Calculated results with some random noise added

| formula | symmetry | case | method | remark | result |
|---|---|---|---|---|---|
| β-gallium sesquioxide | - | migration of the Hf_Ga–V_Ga pair, 2- charge state | approximate r²SCAN | r2SCAN's barrier changed by -0.35 eV from the smaller supercell to the larger, so it may not be converged in the cell's size | [0 1 0] migration barrier 2.26 eV |
| Y2O3 | Ia-3 | Mn migration by the interstitial mechanism, bixbyite, charge +3, unpaired electrons: 4 | approximate r²SCAN | r2SCAN's barrier changed by -0.33 eV from the smaller supercell to the larger, so it may not be converged in the cell's size | migration barrier for 3D diffusion 0.76 eV |
| C54 titanium disilicide | - | vacancy-mediated vanadium diffusion on the titanium sublattice | approximate r²SCAN | - | [0 1 1] migration barrier 3.96 eV |
| zircon-type ZrSiO4 | - | copper interstitial migration, 2+ charge state, unpaired electrons: 1 | approximate HSE | - | [0 0 1] migration barrier 0.54 eV |
| hexagonal boron nitride | - | magnesium interstitial migration, 2+ charge state | approximate HSE | - | migration energy for two-dimensional diffusion in the (0 0 1) plane 0.57 eV |
| zinc-blende indium monophosphide | - | lanthanum interstitial migration, 3+ charge state | approximate r²SCAN | - | migration barrier for 3D diffusion 1.04 eV |
| HfSiO4 | I41/amd | P migration by the interstitial mechanism, zircon-type, charge +5 | approximate r²SCAN | r2SCAN's barrier changed by -0.31 eV from the smaller supercell to the larger, so it may not be converged in the cell's size; In r2SCAN a form with the displaced host atom further from the guest, or the host further rearranged, lies up to 0.6 eV below the lowest compact form | [0 0 1] migration barrier 1.37 eV |
| wurtzite beryllium monoxide | - | indium interstitial migration, 1+ charge state | approximate r²SCAN | - | migration barrier for 3D diffusion 2.79 eV |
| θ-aluminum(III) oxide | - | indium interstitial migration, 1+ charge state | approximate HSE | - | [0 1 0] migration barrier 1.21 eV |
| α-quartz silicon(IV) oxide | - | carbon interstitial migration, neutral charge state | approximate r²SCAN | The r2SCAN search in 72 sites also met a path whose top is at only about 2.5 eV; The lowest form's or the saddle's largest moves, in the smaller cell and then in HSE06, add up to over 0.8 Å, so HSE06's value is less sure | migration barrier for 3D diffusion 3.6 eV |
| NiSi | Pnma | vanadium migration by the vacancy mechanism, orthorhombic, on Ni's site, paired with a vacancy of Ni | approximate r²SCAN | The search reached its limit of time before it had tried every likely hop, so a lower path is likelier than usual | [0 1 0] migration barrier 2.01 eV |
| polar orthorhombic hafnium(IV) oxide | - | potassium interstitial migration, 1+ charge state | approximate r²SCAN | - | [1 0 0] migration barrier 1.29 eV |
| bulk 2H-moly disulfide | - | ruthenium interstitial migration, neutral charge state | approximate r²SCAN | At the highest saddle the closed shell isn't the lowest electronic state; If the spin changes on the way, to 2 unpaired electrons, the barrier in r2SCAN could be as low as 0.87 eV; If the spin changes on the way, to 2 unpaired electrons, the barrier in HSE06 could be as low as 0.78 eV | migration energy for two-dimensional diffusion in the (0 0 1) plane 1.2 eV |
| MgO | Fm-3m | Cl migration by the interstitial mechanism, rock-salt, charge +1 | approximate HSE | - | migration barrier for 3D diffusion 1.93 eV |
| zinc-blende gallium monophosphide | - | bromine interstitial migration, 1+ charge state | approximate r²SCAN | - | migration barrier for 3D diffusion 0.8 eV |
| zinc-blende ZnS | - | tantalum interstitial migration, 2+ charge state, unpaired electrons: 3 | approximate HSE | If the spin changes on the way, to 1 unpaired electrons, the barrier in r2SCAN could be as low as 1.21 eV; If the spin changes on the way, to 1 unpaired electrons, the barrier in HSE06 could be as low as 1.48 eV | migration barrier for 3D diffusion 2.27 eV |
| zinc-blende gallium(III) antimonide | - | nickel interstitial migration, neutral charge state | approximate r²SCAN | - | migration barrier for 3D diffusion 0.44 eV |
| ZnO | P63mc | Pd migration by the interstitial mechanism, wurtzite, charge +1, unpaired electrons: 1 | approximate r²SCAN | - | migration energy for two-dimensional diffusion in the (0 0 1) plane 0.47 eV |
| Ge | Fd-3m | N migration by the vacancy mechanism, diamond-cubic, on Ge's site, paired with a vacancy of Ge, charge -1 | approximate HSE | At the lowest form or the saddle a carrier is only weakly bound, and spreads over much of the supercell | migration barrier for 3D diffusion 2.42 eV |
| InGaAs2 | P-4m2 | C migration by the interstitial mechanism, ordered zinc-blende, charge 0, unpaired electrons: 2 | approximate r²SCAN | The search reached its limit of time before it had tried every likely hop, so a lower path is likelier than usual; In r2SCAN, with 0 unpaired electrons, a form that isn't compact lies up to 0.2 eV below the one that the barrier counts from; In r2SCAN, at the highest saddle, a mostly filled level lies 0.22 eV above the host's conduction edge, so with that method's gap the defect may not hold this charge there; In HSE06 the form with 0 unpaired electrons is 0.08 eV lower, and its own barrier is 0.68 eV | migration energy for two-dimensional diffusion in the (0 0 1) plane 0.61 eV |
| SiC | P63mc | Au migration by the interstitial mechanism, 4H, charge -1 | approximate HSE | - | migration energy for two-dimensional diffusion in the (0 0 1) plane 1.45 eV |
| hexagonal lanthanum sesquioxide | - | zinc interstitial migration, neutral charge state | approximate r²SCAN | - | migration energy for two-dimensional diffusion in the (0 0 1) plane 0.83 eV |
| Mo | Im-3m | vanadium migration by the vacancy mechanism, bcc, on Mo's site, paired with a vacancy of Mo | approximate r²SCAN | - | migration barrier for 3D diffusion 1.46 eV |
| tetragonal tin(II) oxide | - | zinc interstitial migration, neutral charge state | approximate r²SCAN | - | migration energy for two-dimensional diffusion in the (0 0 1) plane 0.09 eV |